* LiBa4Sb3O12 [No. 229]: ML-r2SCAN meta-GGA strongest infrared line wavenumber 279 cm^-1
* Gd2O2S (gadox) [No. 164]: ML-r2SCAN meta-GGA strongest infrared line wavenumber 315 cm^-1
* HgCdSe2 [P3m1]: ML-r²SCAN+rVV10 and r²SCAN strongest infrared line wavenumber 147 cm^-1
* Hf15TcO32 [P1]: ML-r2SCAN meta-GGA strongest infrared line wavenumber 368 cm^-1
* RbZnAs [No. 129]: ML-r²SCAN+rVV10 and HSE06 strongest infrared line wavenumber 144 cm^-1
* EuSc2GeF12 [R-3]: ML-r2SCAN meta-GGA strongest infrared line wavenumber 501 cm^-1
* Mn13Fe11O32 [No. 2]: ML-r²SCAN+U and HSE06 strongest infrared line wavenumber 385 cm^-1
* PdZrF8 [P21]: ML-PBEsol+U strongest infrared line wavenumber 545 cm^-1
* K4Si2S3O3 [No. 2]: ML-r²SCAN+rVV10 and r²SCAN strongest infrared line wavenumber 905 cm^-1
* SrPtTeO6 [No. 149]: ML-r2SCAN meta-GGA strongest infrared line wavenumber 511 cm^-1
* Hg2Fe2SF6 [No. 227]: ML-PBEsol+U strongest infrared line wavenumber 327 cm^-1
* SrNa2SiSeS3 [No. 1]: ML-r2SCAN meta-GGA strongest infrared line wavenumber 499 cm^-1